# Approximate values from a learned model for known or invented materials (not simulated directly)

In0.5Ga0.5P/InSb on GaAs(001) / ML-HSE06 + SOC (remark: this method failed a lab check) / conduction band lineup (InSb measured from In0.5Ga0.5P): -0.50 eV